Estimated by a model fitted to DFT

| compound | theory | work of separation [J/m²] |
|---|---|---|
| IrGe(011)/Pd4S(110) interface | ML-estimated r2SCAN+rVV10 | 3.13 |
| Zr3O(10-11)/Pd3Sn(100) interface | ML-estimated r2SCAN+rVV10 | 4.12 |